These calculated values have been blurred a little, so none is exact

According to approximate HSE06, Va_In–Al_Ga in InGaZnO4 (P2/m) (an ordered alloy) (remark: Al_Ga–v_In(-2) can rearrange into a lower defect; Al_Ga–v_In can rearrange into a lower defect) has a binding energy of the complex (> 0 is attractive) for Al_Ga^0 + Va_In^-2 ⇌ (Al_Ga-Va_In)^-2 of 0.08 eV.

At the approximate HSE06 level, Mn_Ga–Cd_Ga in GaN shows a binding energy of the complex (> 0 is attractive) for neutral pair from neutral constituents of 1.57 eV.

According to approximate HSE06, Va_O–Y_Hf in ferroelectric orthorhombic HfO2 has a binding energy of the complex (> 0 is attractive) for neutral pair from neutral constituents of 3.55 eV.

At the approximate HSE06 level, Va_Si–Bi_Si in Si shows a binding energy of the complex (> 0 is attractive) for Bi_Si^+1 + Va_Si^0 ⇌ (Bi_Si-Va_Si)^+1 of 1.38 eV.

According to approximate HSE06, Ti_Zr–La_Zr in monoclinic ZrO2 (P21/c) has a binding energy of the complex (> 0 is attractive) for EF at the CBM of 0.13 eV.

According to approximate HSE06, Te_As–Mg_Ga in GaAs has a binding energy of the complex (> 0 is attractive) for neutral pair from neutral constituents of 1.62 eV.

According to approximate HSE06, Va_Si–Va_Ge in zincblende Si0.5Ge0.5 (F-43m) (an ordered alloy) (remark: v_Ge–v_Si can rearrange into a lower defect; v_Ge(-2) can rearrange into a lower defect) has a binding energy of the complex (> 0 is attractive) for Va_Ge^-2 + Va_Si^-1 ⇌ (Va_Ge-Va_Si)^-3 of 1.4 eV.

At the approximate HSE06 level, Al_Ge–Al_Ge in quartz-type GeO2 (remark: the host may rearrange around Al_Ge–Al_Ge(0)) shows a binding energy of the complex (> 0 is attractive) for neutral pair from neutral constituents of 0.63 eV.

At the approximate HSE06 level, H_i–Va_Si in sinoite (Si2N2O) (remark: v_Si(-3) may not be converged; v_Si can rearrange into a lower defect) shows a binding energy of the complex (> 0 is attractive) for Va_Si^-3 + H_i^+1 ⇌ (Va_Si-H_i)^-2 of 4.2 eV.

According to approximate HSE06, H_i–Zn_Ga in β-Ga2O3 (C2/m) has a binding energy of the complex (> 0 is attractive) for Zn_Ga^-1 + H_i^+1 ⇌ (Zn_Ga-H_i)^0 of 0.43 eV.

According to approximate HSE06, Hf on In's site next to Mo on In's site in bixbyite In2O3 (Ia-3) (remark: Hf_In–Mo_In(+4) may not be converged) has a binding energy of the complex (> 0 is attractive) for Fermi level at the host's own trapped hole's level of -1.1 eV.

According to approximate HSE06, Va_Sr–Na_Sr in tetragonal SrTiO3 (I4/mcm) (remark: sensitive to the host's soft mode; the perfect host can distort, which the reference lacks) has a binding energy of the complex (> 0 is attractive) for EF at midgap of 0.14 eV.